At the ML-r2SCAN+rVV10 level, the Pd(111)/HfGeO4(001) (scheelite type) interface (remark: this method failed a lab check) shows an ideal work of separation (W_sep) of 1.1 J m⁻².